Estimates from a network trained on simulations for known or invented materials (not simulated directly)

[ML-r²SCAN+U+rVV10] orthorhombic Cl4LuNa (Pbcn): conduction-band effective mass = 2.61 mₑ
[ML-r²SCAN+rVV10] hexagonal Br9K3Nb2 (P63/mmc): conduction-band effective mass = 7.7 mₑ
[ML-r²SCAN+rVV10] monoclinic Ba4Bi3SbSr4Te2 (C2): conduction-band effective mass = 0.40 mₑ
[ML-r2SCAN] triclinic B2C2KO10Tl3Zn2 (P-1): conduction-band effective mass = 0.95 mₑ
[ML-r2SCAN] monoclinic F7Sr2Y (Cc): conduction-band effective mass = 0.67 mₑ
[ML-r²SCAN+rVV10] Zn3In7AgGeTe16 (I-4): conduction-band effective mass = 0.214 mₑ
[ML-r²SCAN+rVV10] triclinic C13H8CuN4O6 (P-1): conduction-band effective mass = 19.1 mₑ
[ML-r2SCAN] triclinic O14Rh2Sb4Sr (P-1): conduction-band effective mass = 0.57 mₑ
[ML-r2SCAN] trigonal LiO8PbPu2 (P32): conduction-band effective mass = 5.2 mₑ
[ML-r2SCAN] rhombohedral AlCsF6Tl2 (R-3m): conduction-band effective mass = 0.66 mₑ
[ML-r2SCAN] AgMnPu2O8 (P-1): conduction-band effective mass = 3.2 mₑ
[ML-r2SCAN] monoclinic Ga3STe2 (C2/m): conduction-band effective mass = 0.38 mₑ
[ML-r²SCAN+rVV10] orthorhombic AsCl5Sr4 (Pmma): conduction-band effective mass = 0.51 mₑ
[ML-r2SCAN] monoclinic Ge2LiP2Rb (Cm): conduction-band effective mass = 0.38 mₑ
[ML-r2SCAN] monoclinic Ca2Li3O6Pa (C2/c): conduction-band effective mass = 27.7 mₑ
[ML-r2SCAN] monoclinic F5RbTh (P21/c): conduction-band effective mass = 12.9 mₑ
[ML-r²SCAN+rVV10, without spin-orbit coupling, over all directions] cubic CoSe4Y2 (Fd-3m): conduction-band effective mass = 0.72 mₑ
[ML-r2SCAN] orthorhombic B4Ba3GeO10 (Pmn21): conduction-band effective mass = 1.67 mₑ
[ML-HSE06 with spin-orbit coupling where it matters, over all directions] tetragonal AsCa2O12Te2Y (I41/a): conduction-band effective mass = 0.59 mₑ
[ML-r2SCAN] tetragonal Ag2HfO5Si (I4/mmm): conduction-band effective mass = 0.43 mₑ
[ML-r²SCAN+rVV10] monoclinic Br8Cl4Cs3Hg3Rb3 (P21/m): conduction-band effective mass = 0.58 mₑ
[ML-r²SCAN+rVV10] C6H8Cl2N2O2Zn (Pc): conduction-band effective mass = 8.4 mₑ
[ML-r2SCAN] tetragonal GeI3 (P42/mcm): conduction-band effective mass = 0.67 mₑ
[ML-r2SCAN] triclinic NO2 (P-1): conduction-band effective mass = 5.1 mₑ
[ML-r2SCAN] trigonal Cu2Se4SiSn (P3121): conduction-band effective mass = 0.59 mₑ
[ML-r²SCAN+rVV10] orthorhombic In2K2Se3 (Pna21): conduction-band effective mass = 0.36 mₑ
[ML-r²SCAN+rVV10] monoclinic As2O6Rb2Sn (Cc): conduction-band effective mass = 0.83 mₑ
[ML-r2SCAN] orthorhombic AlCdF6Tl (Imma): conduction-band effective mass = 1.15 mₑ
[ML-r²SCAN+rVV10] tetragonal As5BrSr8 (I-4): conduction-band effective mass = 0.39 mₑ
[ML-r²SCAN+rVV10] monoclinic K2Li2NpSe4 (C2/m): conduction-band effective mass = 7.6 mₑ
[ML-r²SCAN+rVV10] orthorhombic F7HgSb (Pnma): conduction-band effective mass = 0.59 mₑ
[ML-r²SCAN+rVV10] cubic I6LiRb2Sc (Fm-3m): conduction-band effective mass = 2.13 mₑ